Learned estimates of DFT results for materials that may not exist.

monoclinic calcium tantalum nitride (Ca2TaN3) (C2/c, #15), N vacancy defect (v_{N}) by ML-DD-RSH-CAM (remark: further charges may be stable) => E(0/−) - E_VBM 3.4 eV
monoclinic strontium zinc bismuth phosphide (Sr2ZnBiP) (P2_1/m, #11), Li-for-Zn substitution (Li_{Zn}) by ML-r²SCAN+rVV10 with HSE06 band edges (remark: further charges may be stable) => E(0/−) - E_VBM 0.0 eV
monoclinic bismuth antimonate (BiSbO4) (C2/c, #15), Ag-for-Sb substitution (Ag_{Sb}) by ML-r²SCAN with HSE06 band edges (remark: further charges may be stable) => E(0/−) - E_VBM 1.2 eV
Cu2ZnSiSe2S2 (C2), Li on Zn's site by ML-r²SCAN with HSE06 band edges (remark: further charges may be stable) => E(0/−) - E_VBM 0.1 eV
monoclinic Zn2TeSe (Cm, #8), Fe-for-Zn substitution (Fe_{Zn}) by ML-r²SCAN+rVV10 with HSE06 band edges (remark: further charges may be stable) => E(0/−) - E_VBM 1.9 eV
rhombohedral IrOF (R-3, #148), O vacancy defect (v_{O}) by ML-r²SCAN with HSE06 band edges (remark: further charges may be stable) => E(0/−) - E_VBM 1.7 eV
tetragonal silver gallium selenide (AgGaSe2) (I-42d, #122), Se-on-Ga antisite (Se_{Ga}) by ML-HSE06 (remark: further charges may be stable) => E(0/−) - E_VBM 0.8 eV
monoclinic NpCl3F (C2/m, #12), Cl-on-F antisite (Cl_{F}) by ML-r²SCAN with HSE06 band edges (remark: further charges may be stable) => E(0/−) - E_VBM 2.7 eV
beta-copper(I) thiocyanate (P6_3mc, #186), N-on-S antisite (N_{S}) by ML-HSE06 (remark: further charges may be stable) => E(0/−) - E_VBM 0.8 eV
orthorhombic HfSeO (Pnna, #52), W-for-Hf substitution (W_{Hf}) by ML-HSE06 (remark: further charges may be stable) => E(0/−) - E_VBM 2.0 eV
kesterite Cu2BeSnSe4, vanadium-for-Sn substitution by ML-HSE06 (remark: further charges may be stable) => E(0/−) - E_VBM 0.2 eV
CuZn2InS4 (I-42m), N on S's site by ML-HSE06 (remark: further charges may be stable) => E(0/−) - E_VBM 0.6 eV
Cu2ZnSiS4 (Pmn21), N on S's site by ML-DD-RSH-CAM (remark: further charges may be stable) => E(0/−) - E_VBM 1.4 eV
triclinic Cr16H16O5S (P-1, #2), N-for-O substitution (N_{O}) by ML-r²SCAN+rVV10 with HSE06 band edges (remark: further charges may be stable) => E(0/−) - E_VBM 0.9 eV
monoclinic aluminum metaphosphate (AlP3O9) (P2_1/c, #14), O interstitial (O_{i}) by ML-HSE06 (remark: further charges may be stable) => E(0/−) - E_VBM 3.2 eV
orthorhombic zinc silicon nitride (ZnSiN2) (Cmce, #64), Fe-for-Si substitution (Fe_{Si}) by ML-HSE06 (remark: further charges may be stable) => E(0/−) - E_VBM 1.1 eV
Ag2BeSiS4 (Pc), N on S's site by ML-DD-RSH-CAM (remark: further charges may be stable) => E(0/−) - E_VBM 0.7 eV
trigonal BaAlPO5 (P3_221, #154), Cl-for-O substitution (Cl_{O}) by ML-HSE06 (remark: further charges may be stable) => E(0/−) - E_VBM 4.5 eV
hexagonal boron nitride (BN) (P6_3mc, #186), N interstitial (N_{i}) by ML-HSE06 (remark: further charges may be stable) => E(0/−) - E_VBM 3.1 eV
GaSb (P63mc), Mg on Ga's site by ML-HSE06 (remark: further charges may be stable) => E(0/−) - E_VBM 0.0 eV
Hf2TiIr3Bi2Sb (I-4m2), Al on Ti's site by ML-HSE06 (remark: further charges may be stable) => E(0/−) - E_VBM 0.0 eV
AgCd2AlTe4 (I-42m), Fe on Al's site by ML-r²SCAN+rVV10 with HSE06 band edges (remark: further charges may be stable) => E(0/−) - E_VBM 0.9 eV
monoclinic Sc2InIO8 (P2_1, #4), Sc vacancy defect (v_{Sc}) by ML-DD-RSH-CAM (remark: further charges may be stable) => E(0/−) - E_VBM 2.7 eV
trigonal magnesium manganese antimonide (MgMn2Sb2) (P-3m1, #164), O-for-Sb substitution (O_{Sb}) by ML-r²SCAN+rVV10 with HSE06 band edges (remark: further charges may be stable) => E(0/−) - E_VBM 0.3 eV